Approximate values from a learned model for possibly hypothetical materials (not first-principles results):

Co<sub>2</sub>MnZn (110) surface (space group Fm-3m, no. 225) | an ML model of the study of adsorption in HSE06+D4 (starting from r²SCAN's structures) | ΔE_O* (HSE06+D4): -1.0 eV
Li<sub>2</sub>SnTeO<sub>6</sub> (space group P-1, no. 2), T/K = 300 | ML-DFT-r2SCAN | lattice thermal conductivity κ<sub>l</sub> in the absence of isotopic disorder: 5 W/m-K
rhombohedral Ni<sub>3</sub>Se<sub>2</sub>(10-11) on a cubic Si(110) substrate, fit 3 | ML-r²SCAN+rVV10 (remark: this method failed a lab check) | work per unit area to separate the interface into two free surfaces: 1.6 J/m²
Zr (space group P6<sub>3</sub>/mmc, no. 194), dilute limit of Y doping | ML-DFT-r2SCAN | solution energy relative to the elemental solute: 0.4 eV